# Machine-learning estimates for materials that may not exist (not first-principles results)

We ran ML-r2SCAN+rVV10 on IrMoSb4N6O6F26 (P1) and found that its K0 is 18.4 GPa.
We ran ML-DFT-PBEsol on Ti4AlAs3 (P63/mmc) and found that its K0 is 127 GPa.
We ran ML-r2SCAN+rVV10 on FrFe2Sb5Se11 (Fddd) and found that its K0 is 24.7 GPa.
When CrO3 (chromic anhydride) (P63/m) is calculated with ML-DFT (r2SCAN), the K0 is 15.6 GPa.